Estimated by a model fitted to DFT

Formula & Symmetry & System & Method & Remark & Result \\
\hline
diamond (C) & - & nearest-neighbour pair of interstitial Ni and the Te-on-C substitution & ML-estimated HSE06 & shallow levels aren't counted & transition level above valence band (+2/+1) 1.35 eV \\
germanium & - & +3 state of Co in interstitial configuration & ML-predicted HSE06 & - & migration enthalpy 0.8 eV \\
wurtzite AlN & - & nearest-neighbour pair of substitutional Sn on the Al site and an interstitial Ni atom & ML-predicted HSE06 & shallow levels aren't counted & thermodynamic charge transition level (+3/+2) from the valence band 0.4 eV \\
bixbyite In2O3 & - & nearest-neighbor pair of an yttrium atom occupying an indium site and phosphorus in place of one oxygen atom & estimated HSE06 & - & binding energy (positive if they attract) (between neutral defects) -0.22 eV \\
GaSb & F-43m & Be_int in the +2 charge state, zinc-blende & ML-r2SCAN & - & migration barrier 0.51 eV \\
4H-SiC & - & Zn_C substitution beside a Mg atom occupying a C site & ML-predicted HSE06 & shallow levels aren't counted & transition level above valence band (-1/-2) 2.08 eV \\
hexagonal La2O3 & - & one Hf atom in place of a host La atom and one Mo atom in place of a host La atom on neighbouring sites & ML-estimated HSE06 & - & binding energy (positive if they attract) (Hf_La(+1) + Mo_La(+2) → Hf_La–Mo_La(+3)) 0.16 eV \\
zinc-blende GaP & F-43m & sulfur atom occupying a phosphorus site paired with a chlorine interstitial & ML-predicted HSE06 & - & binding energy (Fermi level at the valence band's top) -0.24 eV \\